Estimated by a model fitted to DFT

- film of CoAl (110) on Ir3Ge7 (110): estimated r2SCAN+rVV10 work of separation 3.16 J/m2
- film of MnAl (001) on SnO (001): estimated r2SCAN+rVV10 (remark: this method failed a lab check: work of separation) work of separation 1.47 J/m2
- I-42d ZnSnP2(100) on R-3m TlBiS2(01-12): estimated r2SCAN+rVV10 work of separation 0.84 J/m2
- Im-3m Fe(111) on Cmcm TiSi2(021): estimated r2SCAN+rVV10 work of separation 4.41 J/m2
- Pb (001) on a ZrC (110) (rock salt type) substrate: estimated r2SCAN+rVV10 (remark: this method has passed no lab check, and failed one on pairs that react) work of separation 2.13 J/m2
- film of Ru5Si3 (110) on VB (001): estimated r2SCAN+rVV10 work of separation 5.61 J/m2
- Sn(100) on TiSi-ended Ti5Si3(0001) (Mn5Si3 structure): estimated r2SCAN+rVV10 (remark: this method has passed no lab check, and failed one on pairs that react) work of separation 1.79 J/m2
- film of ZnAl2O4 (100) on ZnSb (100): estimated r2SCAN+rVV10 work of separation 1.24 J/m2
- film of ScPt (110) on MgB2 (10-10): estimated r2SCAN+rVV10 work of separation 3.51 J/m2
- Im-3m Li(100) on C2/m TiO(201): estimated r2SCAN+rVV10 work of separation 1.64 J/m2
- Re (0001) on a MoSi2 (110) (molybdenum disilicide type) substrate: estimated r2SCAN+rVV10 (remark: this method has passed no lab check, and failed one on pairs that react) work of separation 4.69 J/m2
- film of Cu (111) on RbLuSe2 (10-14): estimated r2SCAN+rVV10 (remark: this method failed a lab check: work of separation) work of separation 0.87 J/m2
- film of Ir2Si (001) on Co2FeAl (111): estimated r2SCAN+rVV10 work of separation 4.18 J/m2
- film of bcc W (111) on Ti3SiC2 (0001): estimated r2SCAN+rVV10 work of separation 4.46 J/m2
- film of TaO2 (100) on LaCd (110): estimated r2SCAN+rVV10 work of separation 1.45 J/m2
- film of Nb5B6 (010) on Hf (0001): estimated r2SCAN+rVV10 work of separation 4.46 J/m2
- film of tetragonal MoO2 (101) on V (110): estimated r2SCAN+rVV10 work of separation 4.6 J/m2
- P21 HfZrO4(001) [ferroelectric hafnia (100)] on P-3m1 Pr2O2S(0001): estimated r2SCAN+rVV10 work of separation 1.44 J/m2
- film of PaIr3 (111) on TiGe2 (001): estimated r2SCAN+rVV10 work of separation 3.86 J/m2
- film of CaMnO3 (010) on Rb2TeCl6 (100): estimated r2SCAN+rVV10 work of separation 0.49 J/m2
- film of RhSi (100) on LuMg (100): estimated r2SCAN+rVV10 work of separation 3.22 J/m2
- Fe (110) on a C (0001) (graphite structure) substrate: estimated r2SCAN+rVV10 (remark: this method failed its lab check) work of separation 0.62 J/m2
- Fm-3m Pb(100) on P63/mcm Hf5Si3(10-10): estimated r2SCAN+rVV10 work of separation 2.23 J/m2
- film of TiN (100) on Ti6Ge5 (110): estimated r2SCAN+rVV10 work of separation 1.81 J/m2
- film of TiSe (10-10) on LuPd (100): estimated r2SCAN+rVV10 work of separation 2.23 J/m2
- film of VIr3 (100) on LaRu2 (110): estimated r2SCAN+rVV10 work of separation 4.96 J/m2
- film of Tc (10-11) on Si (100): estimated r2SCAN+rVV10 (remark: this method failed a lab check: work of separation) work of separation 3.57 J/m2
- film of NiF2 (110) on AlP (110): estimated r2SCAN+rVV10 work of separation 1.21 J/m2
- Sr (111) on a Nb2C (01−11) (anti-CdI2 type) substrate: estimated r2SCAN+rVV10 (remark: this method has passed no lab check, and failed one on pairs that react) work of separation 1.75 J/m2
- film of Lu (0001) on CaZn2As2 (0001): estimated r2SCAN+rVV10 (remark: this method failed a lab check: work of separation) work of separation 2.3 J/m2
- film of ScPd3 (110) on Mn2Au (103): estimated r2SCAN+rVV10 work of separation 3.05 J/m2
- film of InGaP2 (100) [zincblende (110)] on KErS2 (10-14): estimated r2SCAN+rVV10 work of separation 0.62 J/m2